Machine-learning estimates for materials that may not exist (not first-principles results)

Crystal	Symmetry	Case	Method	Remark	Result
Re₂Cr₅Gd₄O₂₈	No. 1	-	ML-r2SCAN+rVV10	-	predicted band gap 2.51 eV
Mg3Zn3SnRh3	Imma	-	ML-r2SCAN+rVV10	-	shear modulus 50 GPa
CrAlMgO₄	No. 74	-	ML-r2SCAN+U	without LO-TO splitting	top optical phonon 731 cm-1
fcc V	-	Ge as a dilute alloying solute	ML-r2SCAN	-	heat of solution from its element -1.40 eV
Hg3MgNb	Cmcm	-	ML-r2SCAN	-	plasma frequency 4.15 eV
Na2WOF6	Cm	(010) surface	ML-r2SCAN+U	-	surface energy 0.23 J/m2
Co₆NbAs₄	No. 187	-	ML-r2SCAN	-	predicted band gap 0.00 eV
Fm3̄m ZrO₂(110)/F4̄3m TaRuSb(110) interface	-	-	ML-r2SCAN+rVV10 with HSE06 band edges	-	valence offset (film less substrate) -3.58 eV
VPH₂S₃O₃	No. 29	-	ML-r2SCAN+D4	-	predicted band gap 0.97 eV
Ba(SbF6)2	P1	F vacancy	ML-HSE06	further charges may be stable	transition level above valence band (0/-1) 5.33 eV
double-layer ZrVTe	-	-	ML-r2SCAN+rVV10	this method failed a lab check	work of separation 0.410 J/m²
NiZnAgF₆	No. 15	(011) surface, from the bulk band edges	ML-HSE06	-	ionization energy 8.61 eV